Approximate values from a learned model for known or invented materials (not calculations).

Compound; Case; Theory; Remark; Transition level above valence band (0/-1) [eV]
orthorhombic zinc tantalate; N-on-O substitution; ML-DFT-HSE06; further charges may be stable; 1.69